Approximate values from a learned model for possibly hypothetical materials:

We ran ML-r2SCAN meta-GGA on Si₅CrPb₃ (P6̄2m) and found that its predicted fundamental gap including spin–orbit effects is 0.00 eV.
When Au₂CuBa (P4/mmm) is calculated with ML-r2SCAN meta-GGA, the SOC-corrected cohesive energy is 3.69 eV/atom.
When BiBaVO6 (P312) is calculated with ML-r2SCAN meta-GGA, the magnon bandwidth W is 23.0 meV.
When La₈RuIr₅ (Cm) is calculated with ML-r2SCAN meta-GGA, the solar absorptance α_s (opaque) is 46.4 %.